Predictions of a model fitted to DFT for possibly hypothetical materials (not first-principles results):

We ran ML-r²SCAN on HfSiO₄ with a Pt₃Mg overlayer, interfacial oxygen 7 nm⁻² (remark: a learned potential made the glass; this method failed a lab check) and found that its WF_eff is 5.62 eV.
When a (20-1)-oriented Co₂O₁₃V₄ surface (C2) is calculated with ML-r2SCAN+U+rVV10, the IP is 8.34 eV.
When ordered Cs₀.₅K₀.₅AgTeBr₆ (P312) is calculated with ML-r2SCAN+rVV10 (remark: without LO-TO splitting), the ω_max(Γ) is 204 cm-1.
When AlCd₂AgS₄ (I-4) is calculated with ML-r2SCAN+rVV10, the formation enthalpy is -0.84 eV per atom.
When a stack of two Pt₂TlSe₃ monolayers is calculated with ML-r2SCAN+rVV10 (remark: this method failed a lab check), the work of separation is 0.478 J/m2.
When cubic NbN (100) on NdTe (100) is calculated with ML-r2SCAN+rVV10 (remark: this method failed a lab check), the work of separation is 1.14 J/m2.
When CrP3S9 (Cc) is calculated with ML-r2SCAN+U+rVV10, the predicted Eg is 1.80 eV.
We ran ML-HSE06 with spin–orbit coupling on In₀.₆₈₇₅Al₀.₃₁₂₅As₀.₁₈₇₅P₀.₈₁₂₅/In₀.₁₂₅Ga₀.₈₇₅As₀.₄₃₇₅P₀.₅₆₂₅ on GaSb(110) (remark: this method failed a lab check) and found that its valence band offset (first layer relative to the second layer) is -0.40 eV.